Estimated by a model fitted to DFT

With surrogate r2SCAN+rVV10, we obtain for tetragonal Nb5Se4(110) with a cubic NiAl(110) overlayer a work of separation of 1.5 J/m².
Calculations on Pm-3n Mo3Si(100) on Fm-3m ScN(100) with surrogate r2SCAN+rVV10 (remark: this method failed a lab check: work of separation) yield a work of separation of 2 J/m².
With surrogate r2SCAN+rVV10, we obtain for trigonal NiTe2(0001) with a hexagonal Ti5Si3(0001) overlayer a work of separation of 2.4 J/m².
Calculations on Cu3Au(111) on a rhombohedral MoB2-structured MoB2(01−12) substrate with surrogate r2SCAN+rVV10 (remark: this method has passed no lab check, and failed one on pairs that react) yield a work of separation of 3.2 J/m².
With surrogate r2SCAN+rVV10, we obtain for tetragonal La2O2Te(103) with a hexagonal Ta3AlC2(0001) overlayer (remark: this method failed a lab check: work of separation) a work of separation of 1.7 J/m².
With surrogate r2SCAN+rVV10, we obtain for RuAl(110) on KCl(110) (rock salt structure) (remark: this method failed a lab check: a work of adhesion's change between two substrates) a work of separation of 0.5 J/m².
With surrogate r2SCAN+rVV10, we obtain for tetragonal SrZnF4(001) with a cubic GaAs(110) overlayer a work of separation of 0.8 J/m².
With surrogate r2SCAN+rVV10, we obtain for Cu3Au(111) on Si2N2O(110) (sinoite structure) (remark: this method failed its lab check) a work of separation of 1.7 J/m².
With surrogate r2SCAN+rVV10, we obtain for P4/mmm MnIr(110) on Immm Ti3B4(001) a work of separation of 4 J/m².
With surrogate r2SCAN+rVV10, we obtain for Pm-3m SrMg(110) on F-43m AlSb(110) (remark: this method failed a lab check: work of separation) a work of separation of 1.5 J/m².
Calculations on cubic GaN(111)A with a cubic TiIr3(111) overlayer with surrogate r2SCAN+rVV10 (remark: this method failed a lab check: work of separation) yield a work of separation of 4.2 J/m².
Calculations on hexagonal Sr3GaN3(0001) with a hexagonal WN(0001) overlayer with surrogate r2SCAN+rVV10 (remark: this method failed a lab check: work of separation) yield a work of separation of 3.3 J/m².
Calculations on cubic BaSe(100) with a cubic PrHg(111) overlayer with surrogate r2SCAN+rVV10 (remark: this method failed a lab check: work of separation) yield a work of separation of 0.8 J/m².
Calculations on hexagonal Cd(10-11) with a monoclinic CuAl(11-2) overlayer with surrogate r2SCAN+rVV10 yield a work of separation of 1.8 J/m².
With surrogate r2SCAN+rVV10, we obtain for F-43m BP(110) on R-3m Ba3V2O8(01-12) a work of separation of 0.9 J/m².
With surrogate r2SCAN+rVV10, we obtain for Na(110) on a SiO2(110) (rutile type) substrate (remark: this method failed a lab check: a work of adhesion's change between two substrates) a work of separation of 1 J/m².
With surrogate r2SCAN+rVV10, we obtain for tetragonal Pt3Ge(112) with a trigonal Ta2C(01-11) overlayer a work of separation of 4.2 J/m².
Calculations on TiN(001) on Hf-ended SrHfO3(010) (orthorhombic perovskite structure) with surrogate r2SCAN+rVV10 (remark: this method failed a lab check: a work of adhesion's change between two substrates) yield a work of separation of 2.4 J/m².
With surrogate r2SCAN+rVV10, we obtain for tetragonal MoSi2(110) with a cubic LaH2(111) overlayer a work of separation of 2.2 J/m².
Calculations on P63/mmc Ti2GaN(0001) on Pnma BaH2(001) with surrogate r2SCAN+rVV10 (remark: this method failed a lab check: work of separation) yield a work of separation of 1.5 J/m².
Calculations on W(110) on a C40-structured NbSi2(0001) substrate with surrogate r2SCAN+rVV10 (remark: this method has passed no lab check, and failed one on pairs that react) yield a work of separation of 4.9 J/m².
With surrogate r2SCAN+rVV10, we obtain for cubic TmMg(110) with a hexagonal NbN(10-10) overlayer a work of separation of 3.3 J/m².
Calculations on cubic K2Se(111) with a rhombohedral SmSI(0001) overlayer with surrogate r2SCAN+rVV10 yield a work of separation of 0.2 J/m².
With surrogate r2SCAN+rVV10, we obtain for Pm-3m Ti3AlN(100) on Pm-3m NbO(110) a work of separation of 2.3 J/m².